Predictions of a model fitted to DFT for real and hypothetical materials (not simulated directly).

When ZrN on Si(111) is calculated with ML-r²SCAN with HSE06 band edges (remark: this method failed a lab check), the n-type barrier height is 0.45 eV. When O<sub>6</sub>SnTa<sub>2</sub> (space group Pc, monoclinic) is calculated with ML-r2SCAN, the ε<sub>∞</sub> (r2SCAN) is 5.49. When Mn3ZnN (space group P-6m2) is calculated with ML-r2SCAN, the shear modulus is 79 GPa. We ran ML-r²SCAN+rVV10 on amorphous P<sub>37</sub>Al<sub>63</sub> alloy (remark: a learned potential made the glass) and found that its formation energy per atom (E<sub>form</sub>) is -0.33 eV per atom. When Sb incorporated on the Ge sublattice in germanium disulphide (GeS<sub>2</sub>) (space group P2<sub>1</sub>/c, monoclinic) is calculated with an ML model of the study of a defect (r²SCAN+rVV10, against HSE06's band edges) (remark: further charges may be stable), the defect formation energy for a midgap Fermi level, minimized over the allowed atomic chemical potentials is 1.17 eV. When the (001) Hf<sub>2</sub>O surface (space group I4<sub>1</sub>/amd, tetragonal) is calculated with ML-RPBE, the RPBE adsorption energy of C is -0.09 eV. When R-3m Bi4Se3(0001) on Pnma BaCu2Se2(100), fit 2 is calculated with ML-r²SCAN+rVV10 with HSE06 band edges (remark: this method failed a lab check), the n-type barrier height is 1.10 eV. We ran ML-r2SCAN on a neutral C monovacancy in B<sub>4</sub>C<sub>4</sub>HfLa<sub>7</sub> (space group P4/m, tetragonal) (C-rich) and found that its formation enthalpy is 1.28 eV. When R-3m KYS2(10-14) on Pm-3m SrZrO3(100) is calculated with ML-r²SCAN+rVV10 (remark: this method failed a lab check), the interface separation energy is 1.64 J/m². We ran ML-r2SCAN on Dy<sub>4</sub>Mn<sub>6</sub>Sb<sub>3</sub>Sc<sub>3</sub>Se<sub>10</sub> (space group Cmmm, orthorhombic) and found that its shear modulus is 32.6 GPa. When a N monovacancy in C<sub>24</sub>H<sub>38</sub>N<sub>2</sub>O<sub>4</sub> (space group P-1, triclinic) is calculated with ML-r²SCAN with HSE06 band edges (remark: further charges may be stable), the (0/-) thermodynamic transition level above the valence band edge is 3.92 eV. We ran ML-r2SCAN on a dilute Mn solute in bcc elemental chromium and found that its heat of solution ΔH<sub>sol</sub> from the pure element is 0.26 eV. When dihafnium nitride (Hf<sub>2</sub>N) (space group P-31m, trigonal) is calculated with ML-r2SCAN, the E<sub>form</sub> is -1.37 eV per atom. When titanium(III) bromide (TiBr<sub>3</sub>) (space group P-1, triclinic) is calculated with ML-HSE06, the ε<sub>inf</sub> is 4.01. We ran ML-r2SCAN on Ga<sub>2</sub>GeMn<sub>2</sub> (space group P-3m1, trigonal) and found that its incompressibility is 81 GPa. When Cd2HfSe4 (space group P4122) is calculated with ML-r²SCAN+rVV10, the incompressibility is 64 GPa. We ran ML-r²SCAN+rVV10 on KS<sub>3</sub>ScZn (space group Cmcm, orthorhombic) and found that its effective mass (holes) is 0.75 mₑ. When the (001) CeNa<sub>3</sub>Pu<sub>2</sub>S<sub>6</sub> surface (space group C2/m, monoclinic) is calculated with ML-r²SCAN+rVV10, the ionization potential is 2.19 eV. When Bi<sub>2</sub>Li<sub>2</sub>MnO<sub>9</sub>Si<sub>2</sub> (space group Pmn2<sub>1</sub>, orthorhombic) is calculated with ML-HSE06, on the structure from r²SCAN+U, the ε<sub>inf</sub> is 3.54. When amorphous Mo<sub>35</sub>Al<sub>40</sub>Ni<sub>25</sub> alloy is calculated with ML-r2SCAN (remark: a learned potential made the glass; the modulus is about 15% above a fully relaxed glass's), the Young's modulus E is 157 GPa. We ran ML-optB86b-vdW on AsK<sub>2</sub>P<sub>2</sub> (space group Fmmm, orthorhombic) and found that its E<sub>form</sub> is -0.46 eV per atom. We ran ML-r2SCAN on the (001) H<sub>4</sub>N<sub>4</sub>TaTc surface (space group Pmma, orthorhombic) and found that its ionization potential is 2.87 eV. When ThSe(100)/TlBiS<sub>2</sub>(0001) is calculated with ML-r²SCAN+rVV10 with HSE06 band edges (remark: this method failed a lab check), the n-type barrier height is -0.73 eV. When the Ta(111)/monolayer BiOI contact is calculated with ML-r²SCAN+rVV10 with HSE06 band edges (remark: this method failed a lab check), the n-type barrier height is -0.69 eV. We ran ML-r²SCAN+rVV10 with HSE06 band edges on the interface between Cr(110) and olivine-type Mg<sub>2</sub>SiO<sub>4</sub>(100) and found that its n-type barrier height is 2.74 eV. When AlMgSc<sub>2</sub> (space group P4/nmm, tetragonal) is calculated with ML-r2SCAN, the E<sub>form</sub> is -0.23 eV per atom. When a Sb-on-Y antisite defect (Sb_Y) in Sm2YTa6SbAs2O27 (space group #186) (defect formation energy minimized over growth conditions) is calculated with ML-r²SCAN with HSE06 band edges (remark: further charges may be stable), the defect formation energy at mid-gap is 0.61 eV. When Bi<sub>2</sub>Ge<sub>3</sub>S<sub>12</sub>SbTa<sub>6</sub> (space group R-3m, rhombohedral) is calculated with ML-r²SCAN+rVV10, the incompressibility is 68 GPa. We ran ML-r²SCAN+rVV10 on a-Si<sub>16</sub>Te<sub>16</sub>S<sub>40</sub>Sb<sub>28</sub> (remark: a learned potential made the glass) and found that its density ρ is 3.89 g/cm^3. We ran ML-HSE06 on BFeGa<sub>2</sub>MgN<sub>8</sub>Si<sub>3</sub> (space group Pc, monoclinic) and found that its predicted electronic band gap is 2.22 eV. We ran ML-r²SCAN+rVV10 on Cs3Y3ZrS8 (space group R-3m) (at 300 K) and found that its lattice thermal conductivity without isotope scattering is 2.27 W/mK. When the (0001) K<sub>3</sub>LaO<sub>8</sub>V<sub>2</sub> surface (space group P-3m1, trigonal) is calculated with ML-r2SCAN, the ionization potential is 6.18 eV.